Formula & Functional & Remark & Hole barrier from the first layer into the second [eV] \\
\hline
Ge$_{0.125}$Si$_{0.875}$/Ge$_{0.9375}$Si$_{0.0625}$ grown on Si(001) & ML-HSE06 with spin–orbit coupling & this method failed a lab check & -0.86 \\
GaAs0.3125Sb0.6875/In0.625Al0.0625Ga0.3125As on In0.625Ga0.375As(001) & ML-HSE06 with spin–orbit coupling & this method failed a lab check & 0.54 \\
In$_{0.0625}$Al$_{0.9375}$As$_{0.6875}$P$_{0.3125}$/Al$_{0.8125}$Ga$_{0.1875}$As$_{0.5625}$P$_{0.4375}$ grown on GaAs(001) & ML-HSE06 with spin–orbit coupling & this method failed a lab check & -0.03 \\
In$_{0.125}$Al$_{0.6875}$Ga$_{0.1875}$N/Al$_{0.875}$In$_{0.125}$N grown on Al$_{0.1875}$Ga$_{0.8125}$N(10$\bar{1}$0) & ML-HSE06 with spin–orbit coupling & this method failed a lab check & 0.11 \\
AlP$_{0.8125}$As$_{0.1875}$/Ga$_{0.5625}$Al$_{0.4375}$As grown on GaAs(001) & ML-HSE06 with spin–orbit coupling & this method failed a lab check & -0.59 \\
GaSb/Al$_{0.75}$In$_{0.25}$Sb grown on GaAs$_{0.25}$Sb$_{0.75}$(110) & ML-HSE06 with spin–orbit coupling & this method failed a lab check & 0.20 \\
Ga$_{0.6875}$In$_{0.3125}$Sb/InSb grown on In$_{0.75}$Ga$_{0.25}$Sb(110) & ML-HSE06 with spin–orbit coupling & this method failed a lab check & -0.01 \\
Ga$_{0.875}$In$_{0.125}$As/In$_{0.125}$Al$_{0.1875}$Ga$_{0.6875}$As grown on AlAs(001) & ML-HSE06 with spin–orbit coupling & this method failed a lab check & 0.11 \\
InP0.75Sb0.25/Zn0.4375Mg0.5625S0.5625Te0.4375 on GaAs(110) & ML-HSE06 with spin–orbit coupling & this method failed a lab check & 1.08 \\
Hg0.25Zn0.75S0.0625Te0.9375/In0.8125Al0.1875As0.125P0.5625Sb0.3125 on InAs(110) & ML-HSE06 with spin–orbit coupling & this method failed a lab check & -0.02 \\
Sn$_{0.125}$Si$_{0.875}$/Sn$_{0.03125}$Si$_{0.96875}$ grown on Si$_{0.34375}$Ge$_{0.65625}$(001) & ML-HSE06 with spin–orbit coupling & this method failed a lab check & 0.12 \\
Ga$_{0.9375}$In$_{0.0625}$N/Ga$_{0.5}$Al$_{0.5}$N grown on Al$_{0.8125}$Ga$_{0.1875}$N(0001) & ML-HSE06 with spin–orbit coupling & this method failed a lab check & 0.55 \\
GaAs/Si$_{0.0625}$Ge$_{0.84375}$Sn$_{0.09375}$ grown on Ge(110) & ML-HSE06 with spin–orbit coupling & this method failed a lab check & -0.75 \\
Al0.6875Ga0.3125As/In0.25Al0.1875Ga0.5625As on GaAs(110) & ML-HSE06 with spin–orbit coupling & this method failed a lab check & -0.41 \\
InAs/In$_{0.25}$Al$_{0.75}$As$_{0.75}$Sb$_{0.25}$ grown on In$_{0.9}$Ga$_{0.1}$As(110) & ML-HSE06 with spin–orbit coupling & this method failed a lab check & 0.03 \\
InP$_{0.5625}$As$_{0.4375}$/In$_{0.1875}$Al$_{0.8125}$As$_{0.6875}$Sb$_{0.3125}$ grown on InP(001) & ML-HSE06 with spin–orbit coupling & this method failed a lab check & -0.13 \\
In$_{0.875}$Al$_{0.0625}$Ga$_{0.0625}$As$_{0.9375}$Sb$_{0.0625}$/MgTe$_{0.5625}$S$_{0.4375}$ grown on GaSb(001) & ML-HSE06 with spin–orbit coupling & this method failed a lab check & 0.97 \\
In0.375Ga0.625As/GaAs on AlP(001) & ML-HSE06 with spin–orbit coupling & this method failed a lab check & 0.16 \\
Si0.875Sn0.125/GaAs on GaAs(001) & ML-HSE06 with spin–orbit coupling & this method failed a lab check & 0.10 \\
CdSe/In0.3125Al0.6875As0.375Sb0.625 on GaSb(001) & ML-HSE06 with spin–orbit coupling & this method failed a lab check & -1.06 \\
Al$_{0.875}$Ga$_{0.125}$As$_{0.0625}$P$_{0.9375}$/Al$_{0.6875}$Ga$_{0.3125}$As$_{0.5625}$P$_{0.4375}$ grown on GaAs(001) & ML-HSE06 with spin–orbit coupling & this method failed a lab check & -0.27 \\
Ge$_{0.96875}$Si$_{0.03125}$/Ge$_{0.1875}$Si$_{0.8125}$ grown on Si$_{0.25}$Ge$_{0.75}$(001) & ML-HSE06 with spin–orbit coupling & this method failed a lab check & 0.53 \\
Ga$_{0.5625}$In$_{0.4375}$As/Al$_{0.25}$Ga$_{0.75}$As$_{0.1875}$P$_{0.5625}$Sb$_{0.25}$ grown on Al$_{0.5625}$Ga$_{0.4375}$As(001) & ML-HSE06 with spin–orbit coupling & this method failed a lab check & 0.18 \\
Ga$_{0.8125}$Al$_{0.1875}$Sb/In$_{0.6875}$Al$_{0.3125}$As$_{0.75}$Sb$_{0.25}$ grown on Al$_{0.9375}$Ga$_{0.0625}$Sb(001) & ML-HSE06 with spin–orbit coupling & this method failed a lab check & 0.37 \\
GaSb$_{0.875}$As$_{0.125}$/In$_{0.875}$Al$_{0.125}$As$_{0.125}$P$_{0.875}$ grown on InP(110) & ML-HSE06 with spin–orbit coupling & this method failed a lab check & 1.21 \\
Ga$_{0.5625}$In$_{0.4375}$Sb/Al$_{0.625}$In$_{0.375}$Sb grown on GaSb(001) & ML-HSE06 with spin–orbit coupling & this method failed a lab check & 0.29 \\
Hg0.0625Zn0.9375S0.1875Te0.8125/Al0.8125Ga0.1875As on GaAs(110) & ML-HSE06 with spin–orbit coupling & this method failed a lab check & 0.57 \\
GaSb$_{0.8125}$As$_{0.1875}$/AlSb$_{0.6875}$As$_{0.3125}$ grown on InAs(001) & ML-HSE06 with spin–orbit coupling & this method failed a lab check & 0.52 \\
In0.625Al0.375As0.875Sb0.125/In0.1875Al0.8125As0.375Sb0.625 on InAs(110) & ML-HSE06 with spin–orbit coupling & this method failed a lab check & -0.12 \\
Ga$_{0.0625}$Al$_{0.9375}$P/GaP grown on Al$_{0.375}$Ga$_{0.625}$As(001) & ML-HSE06 with spin–orbit coupling & this method failed a lab check & -0.57 \\
Ga$_{0.6875}$In$_{0.3125}$P/GaP$_{0.125}$As$_{0.875}$ grown on GaAs(001) & ML-HSE06 with spin–orbit coupling & this method failed a lab check & -0.36 \\
GaSb$_{0.5625}$As$_{0.4375}$/In$_{0.6875}$Al$_{0.25}$Ga$_{0.0625}$As$_{0.9375}$P$_{0.0625}$ grown on InP(001) & ML-HSE06 with spin–orbit coupling & this method failed a lab check & 0.56 \\